Estimated by a model fitted to DFT

[surrogate r2SCAN+rVV10] B2 VTc(110) deposited on cubic carbon(111) (remark: this method failed a lab check: work of separation): separation work = 5.7 J/m2
[surrogate r2SCAN+rVV10] trigonal Ni₂In₃(0001) deposited on tetragonal Hf₃Te₂(001): separation work = 0.62 J/m2
[surrogate r2SCAN+rVV10] cubic LiZn(100) deposited on tetragonal cadmium silicon arsenide (110) (remark: this method failed a lab check: work of separation): separation work = 1.28 J/m2
[surrogate r2SCAN+rVV10] hexagonal zinc(0001) deposited on tetragonal BST50(110) [perovskite (100)] (remark: this method failed a lab check: work of separation): separation work = 0.76 J/m2
[surrogate r2SCAN+rVV10] trigonal CaMg₂Bi₂(10-11) deposited on trigonal SrMg₂Sb₂(10-11): separation work = 1.01 J/m2
[surrogate r2SCAN+rVV10] I4/mmm TiAl3(112) on R-3 ZnPdF6(01-12) (remark: this method failed a lab check: work of separation): separation work = 4.91 J/m2
[surrogate r2SCAN+rVV10] hexagonal PtSn(10-10) deposited on A15 Nb₃Au(100): separation work = 3.18 J/m2
[surrogate r2SCAN+rVV10] cubic lanthanum monotelluride (100) deposited on cubic sodium bromide (100) (remark: this method failed a lab check: work of separation): separation work = 0.31 J/m2
[surrogate r2SCAN+rVV10] cubic zirconium nitride (100) deposited on tetragonal Mo₅Ge₃(110): separation work = 2.38 J/m2
[surrogate r2SCAN+rVV10] cubic lead sulfide (110) deposited on tetragonal silver gallium sulfide (101): separation work = 0.74 J/m2
[surrogate r2SCAN+rVV10] I4/mmm Ba4Sb2O(001) on R-3c Al2O3(11-23): separation work = 1.55 J/m2
[surrogate r2SCAN+rVV10] hexagonal Pt₂Si₃(0001) deposited on cubic TbHg(111): separation work = 2.89 J/m2
[surrogate r2SCAN+rVV10] tetragonal pentatungsten trisilicide (110) deposited on bcc chromium(110): separation work = 4.49 J/m2
[surrogate r2SCAN+rVV10] interface between cadmium(0001) and Mo-ended A15-type trimolybdenum silicide (001) (remark: this method has passed no lab check, and failed one on pairs that react): ideal work of separation (W_sep) = 2.21 J/m2
[surrogate r2SCAN+rVV10] rhombohedral calcium hexafluoroplatinate (01-12) deposited on tetragonal lanthanum oxyfluoride (100): separation work = 0.69 J/m2
[surrogate r2SCAN+rVV10] interface between titanium aluminide (101) and Zr-ended aluminium diboride-type zirconium diboride (0001) (remark: this method has passed no lab check, and failed one on pairs that react): ideal work of separation (W_sep) = 3.82 J/m2
[surrogate r2SCAN+rVV10] stannite Cu₂CdSnTe₄(101) deposited on cubic gallium nitride (110): separation work = 0.77 J/m2
[surrogate r2SCAN+rVV10] P4/nmm SrHCl(001) on Pm-3m SrTiO3(110): separation work = 0.33 J/m2
[surrogate r2SCAN+rVV10] tetragonal TiGa₃(112) deposited on monoclinic tantalum triselenide (001): separation work = 1.02 J/m2
[surrogate r2SCAN+rVV10] rhombohedral molybdenum diboride (10-14) deposited on monoclinic Ba₂Bi₂O₅(10-1) (remark: this method failed a lab check: work of separation): separation work = 1.01 J/m2
[surrogate r2SCAN+rVV10] Fd-3m TiW(111) [bcc (111)] on F-43m AgI(111)A (remark: this method failed a lab check: work of separation): separation work = 1.94 J/m2
[surrogate r2SCAN+rVV10] orthorhombic CaTi₂O₄(021) deposited on tetragonal cadmium diarsenide (110) (remark: this method failed a lab check: work of separation): separation work = 1.86 J/m2
[surrogate r2SCAN+rVV10] rhombohedral nickel(II) sulfide (11-20) deposited on orthorhombic scandium monogermanide (001): separation work = 2.06 J/m2
[surrogate r2SCAN+rVV10] cubic Ni₃Ge(110) deposited on hexagonal Pt₂B(10-10): separation work = 4.08 J/m2